Machine-learning estimates, not calculations

formula  theory  remark  ideal work of separation [J/m²]
SiO2(110) [I-42d]/tetragonal Ba3SiO5(001)  surrogate r2SCAN+rVV10  -  2.46
P63mc AlN(11-20) on I41/amd CaCrO4(101)  surrogate r2SCAN+rVV10  -  1.24
α-V2C(010)/cubic TmAu(111)  surrogate r2SCAN+rVV10  -  3.2
Au(111) on GeO2(101) (rutile structure)  surrogate r2SCAN+rVV10  this method failed a lab check: a work of adhesion's change between two substrates  0.75
cubic Fe(110)/bcc Na(111)  surrogate r2SCAN+rVV10  -  1.58
Pmc21 ScAlN2(010) [wurtzite (10-10)] on Cmcm Ta3N5(001)  surrogate r2SCAN+rVV10  -  3.06
Cmcm ScSi(111) on I4/mmm MoSi2(101)  surrogate r2SCAN+rVV10  -  2.69
fcc Pd(111)/orthorhombic MgGeN2(100)  surrogate r2SCAN+rVV10  this method failed a lab check: work of separation  2.44
I-42m V3S(100) on F-43m GaN(100)  surrogate r2SCAN+rVV10  this method failed a lab check: work of separation  4.73
Td-WTe2(001)/tetragonal Ta5Si3(101)  surrogate r2SCAN+rVV10  -  1.51
B20 PdGa(110)/tetragonal PbTiO3(210)  surrogate r2SCAN+rVV10  this method failed a lab check: work of separation  1.24
R-3m KYS2(0001) on P63/mmc InGaO3(0001)  surrogate r2SCAN+rVV10  -  0.78
P63/mmc Na3Sb(0001) on P-3m1 Li2CeP2(0001)  surrogate r2SCAN+rVV10  -  0.49
cubic ScPtSb(110)/fluorite CaF2(110)  surrogate r2SCAN+rVV10  -  0.8
P63/mmc Ti(0001) on P6/mmm LaZn5(0001)  surrogate r2SCAN+rVV10  -  3.64
orthorhombic Zr2Se(100)/ZrSi2-type HfGe2(010)  surrogate r2SCAN+rVV10  -  2.4
fcc Au(111)/fcc Pt(110)  surrogate r2SCAN+rVV10  -  2.94
P63/mmc Ti2InN(0001) on R-3m Ti8C5(01-15)  surrogate r2SCAN+rVV10  -  4.04
Pm-3n Cr3Si(110) on P63/m Nb3Te4(10-10)  surrogate r2SCAN+rVV10  -  3.01
MAX-phase V2GaC(0001)/InSe(0001) [P63/mmc]  surrogate r2SCAN+rVV10  this method failed a lab check: work of separation  2.15
orthorhombic ZrSi(111)/scheelite CaWO4(001)  surrogate r2SCAN+rVV10  this method failed a lab check: work of separation  0.96
cubic YB12(100)/CsCl-type PrCd(100)  surrogate r2SCAN+rVV10  -  3.28
cubic GaN(110)/fluorite CaF2(110)  surrogate r2SCAN+rVV10  -  0.84
trigonal ZrSe2(0001)/orthorhombic Rb2S3(110)  surrogate r2SCAN+rVV10  -  0.3
P-3m1 La2O3(01-11) on I41/amd TbPO4(100)  surrogate r2SCAN+rVV10  -  1.14
trigonal SiO2(10-10)/cubic Ar(110)  surrogate r2SCAN+rVV10  -  0.15
B20 PdGa(100)/wurtz-stannite AgCd2GaS4(100)  surrogate r2SCAN+rVV10  this method failed a lab check: work of separation  1.25
cubic Co2MnSi(111)/tetragonal Sm2O2Te(101)  surrogate r2SCAN+rVV10  this method failed a lab check: work of separation  2.05
hexagonal MnBi(10-10)/cubic Mg2Sn(110)  surrogate r2SCAN+rVV10  this method failed a lab check: work of separation  0.86
hexagonal PtSb(10-10)/bcc W(110)  surrogate r2SCAN+rVV10  -  2.79
La(001)/CaMoO4(001) stack  surrogate r2SCAN+rVV10  this method failed a lab check: a work of adhesion's change between two substrates  1.59
L12 ThRh3(110)/rhombohedral RhF3(10-14)  surrogate r2SCAN+rVV10  this method failed a lab check: work of separation  3.55